These calculated values have been blurred a little, so none is exact

formula, space group, case, method, remark, result
zinc-blende InP, -, nearest-neighbor pair of S in place of one P atom and an O_P substitution, approximate HSE06, the host may rearrange around O_P–S_P(0), +2/0 level relative to the VBM 0.64 eV
monoclinic ZrO2, -, Ca substituting for Zr, approximate HSE06, the host may rearrange around Ca_Zr(0), 0/-2 thermodynamic level (from VBM) 1.47 eV
ZrSiO4, I41/amd, substitutional phosphorus on the silicon sublattice beside nitrogen on the oxygen site, approximate HSE06, N_O–P_Si(+6) may not be converged; N_O–P_Si(+5) may not be converged; the host may rearrange around N_O–P_Si(+5), transition level above valence band (+6/+5) 0.35 eV
germanium, -, complex of a single Ge vacancy and a single Li interstitial at nearest-neighbour separation, approximate HSE06, the atom fills the vacancy, -2/-3 ionization level above the VBM 0.16 eV
hexagonal La2O3, -, complex of N in place of one O atom and an Y atom occupying a La site, approximate HSE06, the host may rearrange around N_O–Y_La(+5); N_O–Y_La(+5) may not be converged; the host may rearrange around N_O–Y_La(+4), transition level for +5/+4 relative to the VBM 0.82 eV
bixbyite Sc2O3, -, nearest-neighbour configuration of Al substituting for Sc and Zr on the Sc sublattice, approximate HSE06, -, transition level for 0/-1 relative to the VBM 5.1 eV
beta-Ga2O3, C2/m, substitutional Zn on the Ga site and one Ca atom in place of a host Ga atom side by side, approximate HSE06, -, transition level above valence band (-1/-2) 1.73 eV
HfZrO4, Pc, "La occupying one Hf site immediately neighbouring a single W atom replacing Hf, an ordered alloy", approximate HSE06, -, transition level above valence band (+1/0) 3.08 eV
monoclinic HfO2, -, N on O's site next to interstitial Li, approximate HSE06, N_O–Li_i(+5) may not be converged, +5/+3 thermodynamic level (from VBM) 0.68 eV
beta-Si3N4, -, P_Si substitution, approximate HSE06, -, location of ε(+1/-1) above the valence band edge 4.03 eV
4H-SiC, -, "Si vacancy paired with an extra, interstitial H atom", approximate HSE06, v_Si–H_i can rearrange into a lower defect, transition level above valence band (-1/-2) 1.91 eV
bulk 2H-WSe2, -, complex of Nb in place of one W atom and a missing W atom, approximate HSE06, -, ε(-1/-2) − E_V 0.41 eV
wurtzite AlN, -, Y on Al's site next to a vacancy of Al, approximate HSE06, Y_Al–v_Al(+1) can rearrange into a lower defect; Y_Al–v_Al can rearrange into a lower defect; the host may rearrange around Y_Al–v_Al(+1), thermodynamic charge transition level (+1/0) from the valence band 0.91 eV
θ-Al2O3, -, hafnium in place of one aluminum atom, approximate HSE06, -, ε(+1/0) − E_V 5.7 eV
diamond cubic Si, -, O interstitial beside Zn replacing a Si atom, approximate HSE06, -, transition level above valence band (-1/-2) 1.35 eV
wurtzite GaN, P63mc, As occupying one N site and a single As atom replacing N side by side, approximate HSE06, -, ε(+2/+1) above the valence band maximum 0.81 eV